Surrogate-model predictions

* α-quartz SiO2, Ga on the O site next to interstitial Na: ML-predicted HSE06 (remark: shallow levels aren't counted) thermodynamic +2/+1 level above the valence band 2.48 eV
* α-SnO, 1NN complex of Re substituting for Sn with substitutional W on the Sn site: ML-HSE06 fixed-charge binding energy (q = +1) 0.41 eV
* Hf0.5Zr0.5O2 in hafnia's polar orthorhombic form, with Hf and Zr in alternate (001) planes, Mg replacing a Zr atom next to N in place of one O atom: ML-estimated HSE06 (remark: shallow levels aren't counted) transition level above valence band (0/-1) 2.45 eV
* monoclinic HfO2, Fe on Hf's site next to Y on Hf's site: ML-estimated HSE06 binding energy, neutral complex from neutral partners 0.76 eV
* α-Al2O3, In_Al-Y_Al pair: ML-estimated HSE06 binding energy in the neutral charge state 0.05 eV
* β-Si3N4, Ti on the Si site next to an extra, interstitial Cr atom: estimated HSE06 binding energy for all-neutral constituents 1.48 eV
* zinc-blende GaAs, Mo on the Ga sublattice with Y substituting for Ga as its nearest neighbour: estimated HSE06 binding energy at E_F = the conduction band's bottom 0.1 eV
* 2H-WSe2, Zn_W substitutional defect paired with a single W interstitial at nearest-neighbour distance: ML-predicted HSE06 defect-pair binding energy for Zn_W(-1) + W_i(+2) → Zn_W–W_i(+1) 1.91 eV
* wurtzite GaN, molybdenum at a gallium site next to yttrium at a gallium site: surrogate HSE06 charge-conserving binding energy for Mo_Ga(+3) + Y_Ga(0) → Mo_Ga–Y_Ga(+3) 0.08 eV
* Ga2O3, H in interstitial configuration with charge -1, β-phase: estimated HSE06 long-range migration barrier 1.04 eV
* bixbyite Y2O3, Mn_i-N_i pair: surrogate HSE06 binding energy of the neutral pair 2.26 eV
* monoclinic ZrO2, one Sn atom in place of a host Zr atom in the first coordination shell of the Ni_i defect: ML-estimated HSE06 pair binding energy for a Fermi level at the conduction band's bottom 0.27 eV